Approximate values from a learned model (not simulated directly):

[ML-r²SCAN] Tb12Mn4GaP15 (#21): shear modulus = 58 GPa
[ML-r2SCAN+D3] amorphous Ge37Sb27As5Se31 (remark: a learned potential made the glass): form. energy = -0.02 eV atom⁻¹